# ML estimates

| Crystal | Space group | Method | Predicted least direct gap [eV] |
|---|---|---|---|
| K$_{4}$NbSb$_{3}$O$_{12}$ | Pbca, #61 | ML-DFT-r2SCAN | 2.78 |